Surrogate-model predictions

According to estimated r2SCAN+rVV10, the cubic TbMg(110)/TiO2(101) (I41/amd) interface (remark: this method failed a lab check: work of separation) has a W_sep of 2.44 J/m².
At the estimated r2SCAN+rVV10 level, the hexagonal ThNi2(10-10)/trigonal Sm2O2Se(01-11) interface (remark: this method failed a lab check: work of separation) shows a W_sep of 2.04 J/m².
According to estimated r2SCAN+rVV10, the tetragonal MoO2(101)/rhombohedral PdCoO2(0001) interface has a W_sep of 3.19 J/m².
At the estimated r2SCAN+rVV10 level, the orthorhombic Ni2Si(101)/tetragonal HfSiS(001) interface shows a W_sep of 1.26 J/m².
According to estimated r2SCAN+rVV10, the orthorhombic CoB(210)/cubic Mg2Sn(110) interface (remark: this method failed a lab check: work of separation) has a W_sep of 2.16 J/m².
According to estimated r2SCAN+rVV10, the orthorhombic CoGe2(110)/hexagonal SrAs(10-10) interface (remark: this method failed a lab check: work of separation) has a W_sep of 1.72 J/m².
At the estimated r2SCAN+rVV10 level, the orthorhombic PtF4(110)/trigonal SnSe2(0001) interface shows a W_sep of 0.26 J/m².
According to estimated r2SCAN+rVV10, the tetragonal Zr9S2(001)/cubic Ir(100) interface has a W_sep of 6.13 J/m².
According to estimated r2SCAN+rVV10, the hexagonal Nb2AlC(0001)/cubic YPt2(110) interface has a W_sep of 4.5 J/m².
At the estimated r2SCAN+rVV10 level, the tetragonal NbP(101)/cubic Ti3InN(111) interface shows a W_sep of 3.53 J/m².
According to estimated r2SCAN+rVV10, Imm2 Cu2SnTe3(010) on I4/mmm Ba2PbO4(110) (remark: this method failed a lab check: work of separation) has a W_sep of 0.65 J/m².
According to estimated r2SCAN+rVV10, P-62m Pt2Ge(11-21) on P4/mmm TiAl(101) has a W_sep of 4 J/m².
At the estimated r2SCAN+rVV10 level, La(001)/WSi2(110) (remark: this method has passed no lab check, and failed one on pairs that react) shows a W_sep of 2.71 J/m².
According to estimated r2SCAN+rVV10, the hexagonal ZrTe(11-20)/rhombohedral Ca2AsI(0001) interface (remark: this method failed a lab check: work of separation) has a W_sep of 0.46 J/m².
According to estimated r2SCAN+rVV10, P4/mmm NbRu(101) on P-3m1 SnS2(0001) (remark: this method failed a lab check: work of separation) has a W_sep of 3.26 J/m².
According to estimated r2SCAN+rVV10, the cubic ZrN(100)/hexagonal Mg(0001) interface has a W_sep of 1.3 J/m².